* Ia-3 Pr2O3(110) on Fm-3m KF(100): ML-r2SCAN+rVV10 with HSE06 band edges (remark: 4f levels left out) valence band offset of Pr$_{2}$O$_{3}$ with respect to KF 3.18 eV
* cubic LiBr(100)/tetragonal Bi$_{2}$O$_{2}$Te(101): ML-r2SCAN+rVV10 with HSE06 band edges valence band offset of LiBr with respect to Bi$_{2}$O$_{2}$Te -2.16 eV
* rhombohedral MgB$_{9}$N(10-11)/tetragonal BaTiO$_{3}$(100): ML-r2SCAN+rVV10 with HSE06 band edges valence band offset of MgB$_{9}$N with respect to BaTiO$_{3}$ 2.40 eV
* cubic HfO$_{2}$(111)/cubic CaTe(100): ML-r2SCAN+rVV10 with HSE06 band edges valence band offset of HfO$_{2}$ with respect to CaTe -3.24 eV
* cubic Mg$_{3}$NF$_{3}$(100)/trigonal CaZn$_{2}$As$_{2}$(0001): ML-r2SCAN+rVV10 with HSE06 band edges valence band offset of Mg$_{3}$NF$_{3}$ with respect to CaZn$_{2}$As$_{2}$ -2.76 eV
* rhombohedral In$_{6}$WO$_{12}$(0001)/hexagonal WSe$_{2}$(0001): ML-r2SCAN+rVV10 with HSE06 band edges valence band offset of In$_{6}$WO$_{12}$ with respect to WSe$_{2}$ -2.52 eV
* cubic BaF$_{2}$(110)/tetragonal CdAs$_{2}$(110): ML-r2SCAN+rVV10 with HSE06 band edges valence band offset of BaF$_{2}$ with respect to CdAs$_{2}$ -5.08 eV
* SiC(110) [F-43m]/cubic Ca$_{3}$SnO(110): ML-r2SCAN+rVV10 with HSE06 band edges valence band offset of SiC with respect to Ca$_{3}$SnO -1.96 eV